Properties predicted by machine learning for materials that may not exist:

ML-r2SCAN+rVV10 gives Rb$_2$ZnS$_2$ (space group P2$_1$/c) a formation energy of -1.22 eV/atom.